Within ML-r2SCAN+rVV10, Mg2FeIrRh2 in P-4m2 is found to have a largest magnetic moment from the spin density integrated over an atomic sphere of 3.37 Bohr magnetons.
Al₁₄Zn₆FeAg₂Rh₅ in P1, triclinic was studied in ML-r2SCAN meta-GGA, where its largest magnetic moment from the spin density integrated over an atomic sphere equals 1.55 Bohr magnetons.
Within ML-r2SCAN meta-GGA, WFeP₈ in P-31c, trigonal is found to have a largest magnetic moment from the spin density integrated over an atomic sphere of 0.71 Bohr magnetons.
Within ML-r2SCAN+U, LaCuNb₂O₇Cl in P4/mmm, tetragonal is found to have a largest magnetic moment from the spin density integrated over an atomic sphere of 0.65 Bohr magnetons.
YNi₉Ge₄ in I4/mcm, tetragonal was studied in ML-r2SCAN meta-GGA, where its largest magnetic moment from the spin density integrated over an atomic sphere equals 0.25 Bohr magnetons.
Within ML-r2SCAN meta-GGA, CrPo6Pt2 in P-1 is found to have a largest magnetic moment from the spin density integrated over an atomic sphere of 3.35 Bohr magnetons.
CrGaSiIr in C2/m was studied in ML-r2SCAN meta-GGA, where its largest magnetic moment from the spin density integrated over an atomic sphere equals 2.16 Bohr magnetons.
Within ML-r2SCAN meta-GGA, Mn11SiNi3Ge6 in C2 is found to have a largest magnetic moment from the spin density integrated over an atomic sphere of 3.62 Bohr magnetons.
Within ML-r2SCAN meta-GGA, CsNiPb₄ in I4/mcm, tetragonal is found to have a largest magnetic moment from the spin density integrated over an atomic sphere of 0.49 Bohr magnetons.
Within ML-r2SCAN+U, Ni₃Rh₃SeO₁₀ in Pnc2, orthorhombic is found to have a largest magnetic moment from the spin density integrated over an atomic sphere of 1.64 Bohr magnetons.
Within ML-r2SCAN meta-GGA, MoBaOs₂ in Pmm2, orthorhombic is found to have a largest magnetic moment from the spin density integrated over an atomic sphere of 0.28 Bohr magnetons.
Hf3Ta2Ni4Rh9 in Immm was studied in ML-r2SCAN meta-GGA, where its largest magnetic moment from the spin density integrated over an atomic sphere equals 0.47 Bohr magnetons.
Within ML-r2SCAN+U, manaksite (KNaMnSi₄O₁₀) is found to have a largest magnetic moment from the spin density integrated over an atomic sphere of 4.14 Bohr magnetons.
Within ML-r2SCAN meta-GGA, Ru₂MnAl in Fm-3m, cubic is found to have a largest magnetic moment from the spin density integrated over an atomic sphere of 3.03 Bohr magnetons.
MgSc₃Ag₂B₄Ru₁₀ in P4/mmm, tetragonal was studied in ML-r2SCAN meta-GGA, where its largest magnetic moment from the spin density integrated over an atomic sphere equals 0.42 Bohr magnetons.
Within ML-r2SCAN meta-GGA, Sc₃MnNiPb₃Se₉ in R-3m, rhombohedral is found to have a largest magnetic moment from the spin density integrated over an atomic sphere of 4.18 Bohr magnetons.
Within ML-r2SCAN meta-GGA, ScSi2Ni4Ru2Pt6 in I4/mmm is found to have a largest magnetic moment from the spin density integrated over an atomic sphere of 0.84 Bohr magnetons.
Within ML-r2SCAN+U, Zn₃CaNp₂O₉ in P-3m1, trigonal is found to have a largest magnetic moment from the spin density integrated over an atomic sphere of 1.76 Bohr magnetons.
Within ML-r2SCAN+U, Ca₂MnCrO₇ in Cm, monoclinic is found to have a largest magnetic moment from the spin density integrated over an atomic sphere of 2.51 Bohr magnetons.
Rh₂MnZn in P4mm, tetragonal was studied in ML-r2SCAN meta-GGA, where its largest magnetic moment from the spin density integrated over an atomic sphere equals 3.78 Bohr magnetons.
WIrPt6 in P4/mmm was studied in ML-r2SCAN meta-GGA, where its largest magnetic moment from the spin density integrated over an atomic sphere equals 0.66 Bohr magnetons.
Within ML-r2SCAN+U, CaFeCu₅TeO₁₂ in P6₃/mmc, hexagonal is found to have a largest magnetic moment from the spin density integrated over an atomic sphere of 3.79 Bohr magnetons.
Within ML-r2SCAN+U, BaMo(VO4)2 in P-3 is found to have a largest magnetic moment from the spin density integrated over an atomic sphere of 1.02 Bohr magnetons.
Within ML-r2SCAN meta-GGA, CrRu₅Sb in P4/mmm, tetragonal is found to have a largest magnetic moment from the spin density integrated over an atomic sphere of 2.11 Bohr magnetons.